Approximate values from a learned model for possibly hypothetical materials (not simulated directly)

Task: estimate the ML-r2SCAN+U+rVV10 result for Ag₂MnCl₆ (R3̄, No. 148).
Answer: m_e* along c 2.9 m0